Machine-learning estimates, not calculations

{"formula": "Fd-3m C(111) on P4bm Ba2TiSi2O8(100)", "xc": "surrogate r2SCAN+rVV10", "interfacial work of separation [J/m2]": 1.47}
{"formula": "P4/mmm NbIr(100) on Fm-3m CoSi2(111)", "xc": "surrogate r2SCAN+rVV10", "interfacial work of separation [J/m2]": 4.32}